Machine-learning estimates, not calculations

According to ML-estimated HSE06, Ni at a Hf site paired with an extra, interstitial C atom in polar orthorhombic HfO2 (remark: shallow levels aren't counted) has a transition level for -4/-5 relative to the VBM of 5.27 eV.

At the estimated HSE06 level, the 1NN complex of N at an interstitial site with interstitial O in beta-Si3N4 [P63/m] (remark: shallow levels aren't counted) shows a 0/-1 charge-state transition energy above the VBM of 2.25 eV.

According to estimated HSE06, Sc on the Zr sublattice next to the W-on-Zr substitution in HfZrO4 [Pc] (an ordered alloy) (remark: shallow levels aren't counted) has a ε(+2/+1) − E_V of 0.44 eV.

At the estimated HSE06 level, a nearest-neighbor pair of substitutional S on the C sublattice and Be in place of one Si atom in beta-SiC (remark: shallow levels aren't counted) shows a ε(+1/0) referenced to the valence band edge of 0.15 eV.

At the estimated HSE06 level, a complex of an In atom occupying a Ga site and Si substituting for O in β-Ga2O3 [C2/m] (remark: shallow levels aren't counted) shows a ε(+2/0) above the valence band maximum of 2.5 eV.

According to ML-estimated HSE06, a fluorine atom at an interstitial site beside zirconium at a gallium site in wurtzite GaN (remark: shallow levels aren't counted) has a thermodynamic +1/0 level above the valence band of 0.24 eV.

At the ML-estimated HSE06 level, a Ga atom occupying an Al site paired with a Mn atom occupying an Al site in wurtzite AlN (remark: shallow levels aren't counted) shows a +2/+1 ionization level above the VBM of 0.68 eV.